ScCo3O6 (scandium cobalt oxide) [C2/m], 300 K
functional: ML-r²SCAN+U
isotopically pure κ_ph: 40 W/mK

interface between a-Nb0.7Ge0.3O2.35 and 1L MoS2
functional: ML-r²SCAN with hybrid band edges
remark: a learned potential made the glass; this method failed a lab check
CBO (barrier for electrons): 0.6 eV

crystalline BiC/a-HfO2, interfacial oxygen 7 nm⁻²
functional: ML-DFT-r2SCAN
remark: a learned potential made the glass
work of adhesion W_ad for rigid separation: 2.4 J m⁻²

C10H8Cl4O6Pb [C2/c], H vacancy (V_H)
functional: ML-r²SCAN+rVV10 with HSE06 band edges
remark: further charges may be stable
ε(0/1+) − E_v: 2.7 eV

amorphous In39Zn36Si20P5 oxide
functional: ML-r²SCAN+rVV10
remark: a learned potential made the glass
E: 91 GPa

amorphous Ge47As25Te28
functional: ML-r²SCAN+rVV10
remark: a learned potential made the glass
E: 38 GPa

1L PtSe2 supported on Ni(111)
functional: ML-r²SCAN+rVV10 with HSE06 band edges
remark: this method failed a lab check
barrier height Φ_Bn: 1.1 eV

tetragonal MgF2(101) deposited on orthorhombic FeAl6(111)
functional: ML-r²SCAN+rVV10
remark: this method failed a lab check
work of interfacial separation: 0.7 J m⁻²

BiCa2MoO8 (bismuth calcium molybdenum oxide) [Cmmm], 300 K
functional: ML-DFT-r2SCAN
isotopically pure κ_ph: 7 W/mK

YHf3N5 (yttrium hafnium nitride) [P6_3/mmc]
functional: ML-DFT-HSE06
E_f: -1.6 eV/atom

bilayer Sr3Fe2O5Br2
functional: ML-r²SCAN+rVV10
remark: this method failed a lab check
interlayer separation energy: 0.32 J m⁻²

Pd3YSi3 (palladium yttrium silicide) [C2/m], (001) slab
functional: ML-DFT-r2SCAN
γ_surf: 1.3 J m⁻²